# A fitted model's guesses for materials that may not exist (not first-principles results)

* tetragonal Ag2ZnGeS4 in I-42m, (1 1 0) facet, from the bulk band edges: ML-r²SCAN ionization potential 6.10 eV
* K3GaF6 in P21/c, (001) surface, from the bulk band edges: ML-r²SCAN ionization potential 7.22 eV
* orthorhombic Cr6Si2GeO12 in Fddd, (1 1 1) facet, from the bulk band edges: ML-HSE06 ionization potential 5.63 eV
* Fe2As2O7 in C2/m, (31-2) surface, from the bulk band edges: ML-HSE06 ionization potential 6.31 eV
* orthorhombic InAlSb2 in Pmc21, (0 1 1) facet, from the bulk band edges: ML-HSE06 ionization potential 4.86 eV
* Bi3YS6 in R-3m, (01-18) surface, from the bulk band edges: ML-r2SCAN+rVV10 ionization potential 5.61 eV
* Ag2BiScSe4 in P2/m, (100) surface, from the bulk band edges: ML-HSE06 ionization potential 4.90 eV
* FrAs4O6I in P6/mmm, (10-12) surface, from the bulk band edges: ML-r2SCAN+rVV10 ionization potential 5.67 eV
* NaSrBe2(HPS4)2(PS4) in C2/c, (110) surface, from the bulk band edges: ML-r2SCAN+U ionization potential 6.43 eV
* tetragonal La2Cu2O2SeS in P-42c, (2 1 1) facet, from the bulk band edges: ML-r²SCAN ionization potential 3.95 eV
* trigonal Sc4Al2O9 in P-3c1, (01-12) facet, from the bulk band edges: ML-r²SCAN ionization potential 6.03 eV
* trigonal Zn2SeS in P3m1, (11-20) facet, from the bulk band edges: ML-r2SCAN+rVV10 ionization potential 5.97 eV
* rhombohedral CaAg2(CO3)2 in R-3, (01-12) facet, from the bulk band edges: ML-r²SCAN ionization potential 5.98 eV
* triclinic K2Al2O(PO4)2 in P-1, (0 0 1) facet, from the bulk band edges: ML-HSE06 ionization potential 7.93 eV
* hexagonal LiSrSb in P63/mmc, (10-11) facet, from the bulk band edges: ML-HSE06 ionization potential 2.81 eV
* monoclinic BiNbO4 in C2/c, (3 0 1) facet, from the bulk band edges: ML-r²SCAN ionization potential 6.83 eV
* monoclinic RaY3ScSe7 in C2/m, (3 1 -2) facet, from the bulk band edges: ML-HSE06 ionization potential 5.51 eV
* orthorhombic Ac2SiO4Te in Pbcm, (2 0 1) facet, from the bulk band edges: ML-r²SCAN ionization potential 4.64 eV
* monoclinic Ra3Ca3Ti4O14 in Pm, (0 1 3) facet, from the bulk band edges: ML-HSE06 ionization potential 6.12 eV
* Er2O2Se in P-3m1, (01-13) surface, from the bulk band edges: ML-HSE06 (remark: 4f levels left out) ionization potential 5.42 eV
* orthorhombic Rb2CuI2Cl2 in Cmce, (1 0 0) facet, from the bulk band edges: ML-HSE06 ionization potential 5.94 eV
* monoclinic La2Se3 in P21/m, (1 0 1) facet, from the bulk band edges: ML-HSE06 ionization potential 6.02 eV
* tetragonal Sc2Ni4MoO10 in I4/mmm, (1 0 3) facet, from the bulk band edges: ML-HSE06 ionization potential 6.35 eV
* CsRhF4 in I4/mcm, (001) surface, from the bulk band edges: ML-r²SCAN ionization potential 4.78 eV